# Machine-learning estimates for known or invented materials (not first-principles results)

formula	method	remark	electron barrier from the first layer into the second [eV]
LaAl₀.₅In₀.₅O₃–NaSbO₃ heterointerface on GdScO₃(001)	an ML model of a dielectric-dependent hybrid with spin–orbit coupling	this method failed a lab check	-3.86